Machine-learning estimates, not calculations

estimated r2SCAN+rVV10 gives V₃Si(111)/TiSe₂(0001) a work of separation of 2.1 J/m².
estimated r2SCAN+rVV10 gives Ta₂AlC(0001)/Ga₂Te₅(121) (remark: this method failed a lab check: work of separation) a work of separation of 3.1 J/m².
estimated r2SCAN+rVV10 predicts that NbAs(103)/Ta(100) has a work of separation of 3.6 J/m².
estimated r2SCAN+rVV10 predicts that CoPt(001)/TiRe(110) has a work of separation of 5.2 J/m².
estimated r2SCAN+rVV10 gives Bi(0001) bonded to quartz-structured SiO₂(0001) (remark: this method failed a lab check: a work of adhesion's change between two substrates) a work of separation of 0.2 J/m².
estimated r2SCAN+rVV10 predicts that Fd-3m YNi2(111) on P63/mmc ZrNi3(0001) has a work of separation of 3.9 J/m².
estimated r2SCAN+rVV10 predicts that Tb(0001)/V₆Si₅(010) has a work of separation of 3.5 J/m².
estimated r2SCAN+rVV10 gives Hf₃Si₂(100)/Fe(110) a work of separation of 3.9 J/m².
estimated r2SCAN+rVV10 gives Cmc21 Si2N2O(110) on Pnma SrCaSn(100) a work of separation of 2.4 J/m².
estimated r2SCAN+rVV10 gives HfIr₃(111)/Pd₂Ge(112̄1) a work of separation of 3.9 J/m².
estimated r2SCAN+rVV10 gives CuS₂(100)/ilmenite-type CaSnO₃(011̄2) (remark: this method failed a lab check: work of separation) a work of separation of 0.7 J/m².
estimated r2SCAN+rVV10 gives Ru₇B₃(0001)/BaMg₂P₂(0001) (remark: this method failed a lab check: work of separation) a work of separation of 2.9 J/m².
estimated r2SCAN+rVV10 predicts that Al(100)/Cu₃Sn(100) has a work of separation of 2.1 J/m².
estimated r2SCAN+rVV10 gives ScAl₃(110)/InGaAs₂(001) [zincblende (100)] (remark: this method failed a lab check: work of separation) a work of separation of 1.7 J/m².
estimated r2SCAN+rVV10 predicts that I4/mmm MoSi2(001) on Pnma Sb2S3(100) (remark: this method failed a lab check: work of separation) has a work of separation of 1.2 J/m².
estimated r2SCAN+rVV10 predicts that BaAg₂(011)/IrO₂(100) has a work of separation of 2.3 J/m².
estimated r2SCAN+rVV10 gives Pmn21 WTe2(001) on Fm-3m TaC(100) a work of separation of 0.9 J/m².
estimated r2SCAN+rVV10 predicts that Fm-3m LaN(100) on Fm-3m ZrO2(110) has a work of separation of 1.3 J/m².
estimated r2SCAN+rVV10 predicts that Dy₂O₂Te(101)/NiCl₂(0001) has a work of separation of 0.4 J/m².
estimated r2SCAN+rVV10 predicts that ZrIr₃(111)/Pd₂Si(112̄1) has a work of separation of 4.2 J/m².
estimated r2SCAN+rVV10 gives ErMg(100)/NaH(100) (remark: this method failed a lab check: work of separation) a work of separation of 0.8 J/m².
estimated r2SCAN+rVV10 gives Mo₃Te₄(101̄1)/CaO₂(001) (remark: this method failed a lab check: work of separation) a work of separation of 0.3 J/m².
estimated r2SCAN+rVV10 predicts that VB₂(101̄2)/LaMg(110) has a work of separation of 3.2 J/m².
estimated r2SCAN+rVV10 gives TlInS₂(0001)/orthorhombic BaTiO₃(100) a work of separation of 0.3 J/m².
estimated r2SCAN+rVV10 gives IrO₂(100)/Lu₂WO₆(101) (remark: this method failed a lab check: work of separation) a work of separation of 2.5 J/m².
estimated r2SCAN+rVV10 predicts that Fd-3m ZrMo2(100) on C2/m Ni3Sn4(001) has a work of separation of 3.3 J/m².
estimated r2SCAN+rVV10 gives P4/mmm Ba2Nb5O9(001) on P4/nmm BiOF(001) (remark: this method failed a lab check: work of separation) a work of separation of 1 J/m².
estimated r2SCAN+rVV10 predicts that TaNi₂(110)/Ga₂Te₅(100) (remark: this method failed a lab check: work of separation) has a work of separation of 2 J/m².
estimated r2SCAN+rVV10 predicts that Ta₃S₂(010)/LaPt₂(110) has a work of separation of 1.7 J/m².
estimated r2SCAN+rVV10 gives Nb₂O₅(100)/Rb₂S(111) a work of separation of 0.4 J/m².
estimated r2SCAN+rVV10 predicts that Ti₃SiC₂(0001)/MgB₂(0001) has a work of separation of 8.2 J/m².
estimated r2SCAN+rVV10 gives Mo(100)/IrGe₄(101̄1) a work of separation of 3.9 J/m².